Neural-network predictions for materials that may not exist:

- Sr10Cu5W4MoO30 [I4/m]: ML-r²SCAN+U+rVV10 hole mass 2.67 m_e
- PtIF3 [C2/m]: ML-r²SCAN+rVV10 hole mass 1.52 m_e
- Fe2BiO4 [C2/c]: ML-r2SCAN hole mass 7.5 m_e
- Ba2MoF8 [C2/m]: ML-r²SCAN+U hole mass 20.6 m_e
- K3VTe4 [I-43m]: ML-r²SCAN, averaged at 300 K, over all directions mean hole mass 0.83 mₑ
- Ba3Ga2O5Cl2 [P2_12_12_1]: ML-r2SCAN hole mass 14.9 m_e
- NaBa2B17C [Cm]: ML-r2SCAN hole mass 0.51 m_e
- Rb2La2Te3S [P3m1]: ML-r²SCAN+rVV10 hole mass 0.97 m_e
- CsNp2O7 [P2]: ML-r²SCAN+U hole mass 18.5 m_e
- ZnRh2O4 [I41/amd]: ML-r²SCAN+U hole mass 3.3 m_e
- MgSc4CdO8 [P-62c]: ML-r2SCAN hole mass 3.3 m_e
- TlTaW2O8 [P-3m1]: ML-r²SCAN+U hole mass 3.3 m_e
- La8FeCoTe2S12 [P1]: ML-r2SCAN hole mass 8.2 m_e
- Cs2PuP4S14 [P-1]: ML-r²SCAN+rVV10 hole mass 6.7 m_e
- NaCu2BP2O8(OH)2 [C2/c]: ML-r2SCAN hole mass 10.4 m_e
- Ba3TaN3Br2 [P63cm]: ML-r2SCAN hole mass 4.5 m_e
- NaTaWN4 [P-1]: ML-r²SCAN+rVV10 hole mass 1.44 m_e
- SmBe2ScS5 [Pnma]: ML-r²SCAN+rVV10 hole mass 0.80 m_e
- C9H15NO7S [P1]: ML-r²SCAN+rVV10 hole mass 11.3 m_e
- Cs3In5Ga4 [I-4m2]: ML-r2SCAN hole mass 0.272 m_e
- C12H12DyLiO12 [C222_1]: ML-r²SCAN+rVV10 hole mass 3.3 m_e
- Li3PaSe4 [P2/c]: ML-r²SCAN+rVV10, without spin-orbit coupling, averaged at 300 K, over all directions mean hole mass 1.26 mₑ
- LiGeSbPo3 [P3m1]: ML-r²SCAN+rVV10 hole mass 0.243 m_e
- RbBiMo2O8 [P-3]: ML-r2SCAN hole mass 3.9 m_e